# Machine-learning estimates for materials that may not exist

When Zn2Nb5Mg [I4/mmm, tetragonal] is calculated with ML-r2SCAN, the absorption of a small sphere in water (700 to 1350 nm) is 4.23 μm²/μm³.
We ran ML-r2SCAN on PdCo4Sc [F-43m, cubic] and found that its absorption of a small sphere in water (700 to 1350 nm) is 3.86 μm²/μm³.
We ran ML-r2SCAN on Sb2Pt4Ga3Bi [P-4m2, tetragonal] and found that its absorption of a small sphere in water (700 to 1350 nm) is 4.40 μm²/μm³.
We ran ML-r2SCAN on Sr8Pt2In [C2/m] and found that its absorption of a small sphere in water (700 to 1350 nm) is 7.50 μm²/μm³.
When Mg3Zr9Pd28 [Fmmm] is calculated with ML-r2SCAN, the absorption of a small sphere in water (700 to 1350 nm) is 4.36 μm²/μm³.
We ran ML-r2SCAN on Ca2Co4Ga3Sb [P-4m2] and found that its absorption of a small sphere in water (700 to 1350 nm) is 5.06 μm²/μm³.
When Al3FeTc2 [Pmmm, orthorhombic] is calculated with ML-r2SCAN, the absorption of a small sphere in water (700 to 1350 nm) is 4.69 μm²/μm³.
We ran ML-r2SCAN on Ca3Rh2In2 [Cmmm] and found that its absorption of a small sphere in water (700 to 1350 nm) is 6.13 μm²/μm³.
When CaOs3Au2 [P6422] is calculated with ML-r2SCAN, the absorption of a small sphere in water (700 to 1350 nm) is 4.14 μm²/μm³.
We ran ML-r2SCAN on Sc2LaSr [P4/mmm, tetragonal] and found that its absorption of a small sphere in water (700 to 1350 nm) is 5.37 μm²/μm³.
When Pd5Ag2Au5 [P-4m2] is calculated with ML-r2SCAN, the absorption of a small sphere in water (700 to 1350 nm) is 5.43 μm²/μm³.
When Zn11Y5 [Immm, orthorhombic] is calculated with ML-r2SCAN, the absorption of a small sphere in water (700 to 1350 nm) is 4.91 μm²/μm³.
When IrAl5 [P6322] is calculated with ML-r2SCAN, the absorption of a small sphere in water (700 to 1350 nm) is 2.96 μm²/μm³.
We ran ML-r2SCAN on Al2Pt2NiMnTi2 [P-4m2, tetragonal] and found that its absorption of a small sphere in water (700 to 1350 nm) is 4.65 μm²/μm³.
We ran ML-r2SCAN on Ba3SrNi2As4 [P4mm] and found that its absorption of a small sphere in water (700 to 1350 nm) is 9.1 μm²/μm³.
When Ni2HfCaAs2 [P-3m1, trigonal] is calculated with ML-r2SCAN, the absorption of a small sphere in water (700 to 1350 nm) is 6.29 μm²/μm³.
We ran ML-r2SCAN on Cu2SrBaSi4 [Amm2, orthorhombic] and found that its absorption of a small sphere in water (700 to 1350 nm) is 7.85 μm²/μm³.
We ran ML-r2SCAN on Zn3Rh2 [Immm, orthorhombic] and found that its absorption of a small sphere in water (700 to 1350 nm) is 5.49 μm²/μm³.
We ran ML-r2SCAN on Ni3RuLa2As4 [P-4m2, tetragonal] and found that its absorption of a small sphere in water (700 to 1350 nm) is 5.77 μm²/μm³.
We ran ML-r2SCAN on Al6Ga16Si2NiPd3 [P4/mmm] and found that its absorption of a small sphere in water (700 to 1350 nm) is 2.45 μm²/μm³.
We ran ML-r2SCAN on Zr4C2SeS [P-6m2] and found that its absorption of a small sphere in water (700 to 1350 nm) is 5.94 μm²/μm³.
We ran ML-r2SCAN on Pd12InS3 [P63/mmc] and found that its absorption of a small sphere in water (700 to 1350 nm) is 5.05 μm²/μm³.
When Sc2Ni5Pt [Pbam] is calculated with ML-r2SCAN, the absorption of a small sphere in water (700 to 1350 nm) is 3.27 μm²/μm³.
We ran ML-r2SCAN on AgZnAs [F-43m, cubic] and found that its absorption of a small sphere in water (700 to 1350 nm) is 4.03 μm²/μm³.